Machine-learning estimates, not calculations

Compound  Method  Remark  Work of separation [J/m²]
cubic HfC(100) grown on hexagonal ThNi2(10-10)  ML-estimated r²SCAN+rVV10  -  3.1
tetragonal Cu2ZnSnS4(001) grown on cubic SrTiO3(100)  ML-estimated r²SCAN+rVV10  -  1.2
hexagonal Cd(0001) grown on tetragonal ZrO2(001)  ML-estimated r²SCAN+rVV10  this method failed a lab check: work of separation  0.5
cubic TiRu(110) grown on tetragonal AgGaTe2(110)  ML-estimated r²SCAN+rVV10  this method failed a lab check: work of separation  2.3
cubic HfRu(111) grown on rhombohedral B6O(10-11)  ML-estimated r²SCAN+rVV10  this method failed a lab check: work of separation  3.8
interface between Y(0001) and TiC(110)  ML-estimated r²SCAN+rVV10  this method has passed no lab check, and failed one on pairs that react  4.3
P-6m2 MoC(10-10) on I4/mmm Pa(101)  ML-estimated r²SCAN+rVV10  -  5.5
tetragonal TaRu(110) grown on monoclinic Sr2Ru3O10(10-1)  ML-estimated r²SCAN+rVV10  -  5.2